ML estimates.

Ta2Ba2O7 (space group Cmcm), point defect Cu(i) / an ML model of the study of a defect (r²SCAN, against HSE06's band edges) (remark: further charges may be stable) / formation energy of the defect with the Fermi level at mid-gap, under growth conditions that favour it 0.16 eV
W2Ta2O11 (space group Cm), point defect O(i), in the growth that favours it most / ML-r²SCAN with HSE06 band edges (remark: further charges may be stable) / defect formation enthalpy with the Fermi energy at midgap 1.95 eV
ordered Hf0.75Ti0.25O2 (space group P-1), point defect Sn(O), in the growth that favours it most / ML-r²SCAN with HSE06 band edges (remark: further charges may be stable) / defect formation enthalpy with the Fermi energy at midgap 3.06 eV
Sr3Ta6Si4O26 (space group P-62m), Sb on Si's site, in the growth that favours it most / ML-r²SCAN with HSE06 band edges (remark: further charges may be stable) / defect formation enthalpy with the Fermi energy at midgap 0.58 eV
UMg2Tl3S6 (space group C2/m), point defect Vac(S), in the growth that favours it most / ML-r²SCAN+rVV10 with HSE06 band edges (remark: further charges may be stable) / defect formation enthalpy with the Fermi energy at midgap 1.60 eV
LiGaW2O8 (space group P2/c), Ge on O's site, in the growth that favours it most / ML-r²SCAN with HSE06 band edges (remark: further charges may be stable) / defect formation enthalpy with the Fermi energy at midgap 2.00 eV
Ga3AlP4 (space group P-43m), P vacancy, in the growth that favours it most / ML-r²SCAN with HSE06 band edges (remark: further charges may be stable) / defect formation enthalpy with the Fermi energy at midgap 3.05 eV
ScHfAsS2 (space group R-3m), Mg on As's site, in the growth that favours it most / ML-r²SCAN+rVV10 with HSE06 band edges (remark: further charges may be stable) / defect formation enthalpy with the Fermi energy at midgap 1.90 eV
SmCsS2 (space group P6_3/mmc), point defect P(S) / an ML model of the study of a defect (r²SCAN+rVV10, against HSE06's band edges) (remark: further charges may be stable) / formation energy of the defect with the Fermi level at mid-gap, under growth conditions that favour it 1.48 eV
CaTiO3 (space group Pnma), Mn on Ca's site / an ML model of the study of a defect (r²SCAN, against HSE06's band edges, with one trapped carrier's self-interaction removed) (remark: further charges may be stable) / formation energy of the defect with the Fermi level at mid-gap, under growth conditions that favour it -0.30 eV
SrGa2Se4 (space group Fddd), Dy on Sr's site, in the growth that favours it most / ML-r²SCAN with HSE06 band edges (remark: further charges may be stable) / defect formation enthalpy with the Fermi energy at midgap 0.73 eV
ordered In0.75Al0.25P (space group P-43m), point defect Mg(Al) / an ML model of the study of a defect (r²SCAN, against HSE06's band edges) (remark: further charges may be stable) / formation energy of the defect with the Fermi level at mid-gap, under growth conditions that favour it 0.28 eV